Surrogate-model predictions

* HfW2 (110)/K3OI (100) interface: ML-r2SCAN+rVV10 (remark: this method failed a lab check: work of separation) W_sep 2.39 J m⁻²
* lithium hydroxide (001)/RbLaO2 (10-14) interface: ML-r2SCAN+rVV10 W_sep 0.57 J m⁻²
* yttrium diboride (10−11) covered by CuAu (101): ML-r2SCAN+rVV10 (remark: this method has passed no lab check, and failed one on pairs that react) W_sep 2.8 J m⁻²
* ZrRh3 (111)/zinc fluoride (101) interface: ML-r2SCAN+rVV10 (remark: this method failed a lab check: work of separation) W_sep 1.53 J m⁻²
* Fm-3m ScSe(100) on Pm-3m Sr3SnO(100): ML-r2SCAN+rVV10 W_sep 0.8 J m⁻²
* Sr2Nb5O9 (001)/diplatinum silicide (101) interface: ML-r2SCAN+rVV10 W_sep 1.71 J m⁻²
* Pm-3m TmAu(110) on R32 Ni3Se2(01-12): ML-r2SCAN+rVV10 W_sep 2.27 J m⁻²
* SrNiF6 (11-20)/bismuth oxyfluoride (001) interface: ML-r2SCAN+rVV10 W_sep 0.54 J m⁻²
* Co2MnSi (110)/strontium indate (001) interface: ML-r2SCAN+rVV10 (remark: this method failed a lab check: work of separation) W_sep 1.53 J m⁻²
* P63/mmc InSe(0001) on Fm-3m ThO2(111): ML-r2SCAN+rVV10 W_sep 0.48 J m⁻²
* silicon carbide (110) (F-43m)/scandium tantalate (110) interface: ML-r2SCAN+rVV10 W_sep 2.14 J m⁻²
* FeAl3Si2 (110)/CuAu (101) interface: ML-r2SCAN+rVV10 W_sep 2.61 J m⁻²
* zirconium monotelluride (11-20)/α-W (110) interface: ML-r2SCAN+rVV10 W_sep 2.61 J m⁻²
* chromium (110)/ThCu2P2 (0001) interface: ML-r2SCAN+rVV10 (remark: this method failed a lab check: work of separation) W_sep 2.79 J m⁻²
* zinc selenide (110)/niobium pentoxide (100) interface: ML-r2SCAN+rVV10 W_sep 0.35 J m⁻²
* LaPb3 (110)/potassium lutetium sulfide (10-14) interface: ML-r2SCAN+rVV10 (remark: this method failed a lab check: work of separation) W_sep 0.59 J m⁻²
* Co2FeAl (111)/titanium digermanide (010) interface: ML-r2SCAN+rVV10 W_sep 3.52 J m⁻²
* nickel (100)/platinum (111) interface: ML-r2SCAN+rVV10 W_sep 4.87 J m⁻²
* indium phosphide (110)/rubidium auride (100) interface: ML-r2SCAN+rVV10 W_sep 0.95 J m⁻²
* tantalum hemicarbide (01-11)/beryllium silicon nitride (100) interface: ML-r2SCAN+rVV10 (remark: this method failed a lab check: work of separation) W_sep 2.65 J m⁻²
* tantalum nitride (11-20) (P-62m)/dititanium carbide (110) interface: ML-r2SCAN+rVV10 W_sep 4.43 J m⁻²
* LaCuO2 (11-20)/praseodymium oxytelluride (101) interface: ML-r2SCAN+rVV10 W_sep 0.99 J m⁻²
* ZrPtGe (100)/trinickel boride (011) interface: ML-r2SCAN+rVV10 W_sep 4.3 J m⁻²
* nickel carbide (10-14)/silver gallium telluride (101) interface: ML-r2SCAN+rVV10 (remark: this method failed a lab check: work of separation) W_sep 2.42 J m⁻²